Surrogate-model predictions

Formula, Functional, Remark, Interface separation energy [J/m²]
Co2FeSi(100)/ZrW2(111), ML-r²SCAN+rVV10, -, 5.58
Pa-3 CuS2(100) on P213 ZrOS(100), ML-r²SCAN+rVV10, this method failed a lab check: work of separation, 1.11